crystal & symmetry & system & method & lattice thermal conductivity κ$_{pure}$ of isotopically pure material [W/m·K] \\
\hline
Sr2SnO4 & Pbam & at 300 K & ML-r²SCAN & 8.5 \\